Estimated by a model fitted to DFT

silicon, single Si interstitial in the first coordination shell of a single Cu interstitial by estimated HSE06 (remark: shallow levels aren't counted) => thermodynamic +1/0 level above the valence band 0.46 eV
tetragonal SrTiO3 in I4/mcm, one Cl atom in an interstitial position adjacent to Mg at a site normally held by Ti by ML-estimated HSE06 (remark: shallow levels aren't counted) => energy of the +1/-1 transition above the valence band top 0.82 eV
α-quartz SiO2 in P3221, single Al atom replacing Si in the first coordination shell of substitutional Ag on the Si site by surrogate HSE06 (remark: shallow levels aren't counted) => transition level above valence band (0/-1) 1.72 eV
monoclinic HfO2 in P21/c, S on O's site next to interstitial vanadium (V, which isn't a vacancy) by ML-estimated HSE06 (remark: shallow levels aren't counted) => (5+/7+) thermodynamic transition level above the valence band edge 0.88 eV
bixbyite Y2O3, Be_Y-Hf_Y pair by ML-predicted HSE06 (remark: shallow levels aren't counted) => thermodynamic charge transition level (+2/+1) from the valence band 0.83 eV
wurtzite AlN, Be on Al's site next to Te on N's site by ML-HSE06 (remark: shallow levels aren't counted) => (+1/0) level measured from the valence band maximum 1.41 eV
rutile TiO2 in P42/mnm, Ba_Ti-V_O complex by estimated HSE06 (remark: shallow levels aren't counted) => +2/0 ionization level above the VBM 0.98 eV
zircon-type HfSiO4, substitutional Si on the Hf sublattice beside In substituting for Si by ML-predicted HSE06 (remark: shallow levels aren't counted) => transition level for -2/-3 relative to the VBM 5.85 eV
bixbyite In2O3, Mo on In's site next to W on In's site by ML-HSE06 (remark: shallow levels aren't counted) => position of the +6/+5 level above the VBM 0.87 eV
β-Si3N4, Si vacancy next to a Li atom at an interstitial site by surrogate HSE06 (remark: shallow levels aren't counted) => E(-2/-3) − E_VBM 2.39 eV
rutile SnO2 in P42/mnm, O vacancy beside Zr in place of one Sn atom by estimated HSE06 (remark: shallow levels aren't counted) => ε(+2/+1) above the valence band maximum 2.56 eV
2H-WS2 in P63/mmc, nearest-neighbor pair of interstitial Li and a Ti atom occupying a W site by ML-predicted HSE06 (remark: shallow levels aren't counted) => ε(0/-1) above the valence band maximum 0.17 eV
wurtzite BeO in P63mc, C_i defect in the first coordination shell of a single Cu interstitial by ML-HSE06 (remark: shallow levels aren't counted) => ε(-1/-3) referenced to the valence band edge 8.78 eV
zinc-blende BAs, nearest-neighbor pair of an extra, interstitial F atom and a V_B vacancy by ML-predicted HSE06 (remark: shallow levels aren't counted) => 0/-1 level, VBM-referenced 0.91 eV
beta-Ga2O3 in C2/m, complex of Ca replacing a Ga atom and Mn substituting for Ga by ML-estimated HSE06 (remark: shallow levels aren't counted) => energy of the +2/+1 transition above the valence band top 0.16 eV
alpha-Al2O3 in R-3c, nearest-neighbour configuration of the F_O substitutional defect and substitutional Fe on the Al site by estimated HSE06 (remark: shallow levels aren't counted) => transition level above valence band (0/-1) 6.82 eV
zinc-blende GaSb, arsenic at a gallium site next to substitutional rhenium on the gallium sublattice by surrogate HSE06 (remark: shallow levels aren't counted) => ε(0/-1) − E_V 0.74 eV
zinc-blende AlAs in F-43m, vacancy on the As sublattice paired with Ga substituting for Al at nearest-neighbour distance by surrogate HSE06 (remark: shallow levels aren't counted) => transition level above valence band (+3/+1) 0.19 eV
MgO in Fm-3m, As on O's site next to I on O's site by surrogate HSE06 (remark: shallow levels aren't counted) => +3/+2 charge-state transition energy above the VBM 0.93 eV
cuprite Cu2O, Ga on Cu's site next to Sn on Cu's site by ML-estimated HSE06 (remark: shallow levels aren't counted) => transition level above valence band (+2/+1) 0.68 eV
zinc-blende InP, K_In-Li_i pair by ML-predicted HSE06 (remark: shallow levels aren't counted) => ε(0/-1) above the valence band maximum 0.27 eV
4H-SiC, S substituting for C paired with an extra Mn atom between lattice sites at nearest-neighbour distance by ML-estimated HSE06 (remark: shallow levels aren't counted) => thermodynamic +1/0 level above the valence band 2.79 eV
rhombohedral LaAlO3, Mn on Al's site next to a vacancy of Al by ML-predicted HSE06 (remark: shallow levels aren't counted) => location of ε(+2/+1) above the valence band edge 0.66 eV
C in Fd-3m, first-neighbour pair formed by the I-on-C substitution and S at a site normally held by C by estimated HSE06 (remark: shallow levels aren't counted) => position of the +3/+2 level above the VBM 1.04 eV
bulk 2H-WSe2, F on Se's site next to Ga on W's site by estimated HSE06 (remark: shallow levels aren't counted) => location of ε(-1/-2) above the valence band edge 0.82 eV
SiGe, ordered as zinc blende (the real alloy is random), single Ga atom replacing Si and K at a site normally held by Ge on neighbouring sites by ML-HSE06 (remark: shallow levels aren't counted) => E(+1/0) − E_VBM 0.14 eV
InGaZnO4 in P2/m, Ba-on-Ga substitution directly beside an empty Ga lattice site, an ordered alloy by ML-predicted HSE06 (remark: shallow levels aren't counted) => ε(-1/-3) − E_V 2.21 eV
B4 ZnO, complex of Ag replacing a Zn atom and a Se atom occupying an O site by estimated HSE06 (remark: shallow levels aren't counted) => transition level above valence band (+3/+1) 0.33 eV
cubic BN, Hf_B-N_i complex by surrogate HSE06 (remark: shallow levels aren't counted) => (+1/0) level measured from the valence band maximum 1.82 eV
m-ZrO2, Fe atom at an interstitial site next to a Ni interstitial by surrogate HSE06 (remark: shallow levels aren't counted) => location of ε(+5/+4) above the valence band edge 1.15 eV
zinc-blende GaP, nearest-neighbor pair of yttrium substituting for gallium and tantalum substituting for gallium by ML-estimated HSE06 (remark: shallow levels aren't counted) => ε(0/-1) referenced to the valence band edge 2.24 eV
hexagonal La2O3, first-neighbour pair formed by a single Sc atom replacing La and a vacancy left by a missing La atom by estimated HSE06 (remark: shallow levels aren't counted) => transition level above valence band (-1/-3) 1.72 eV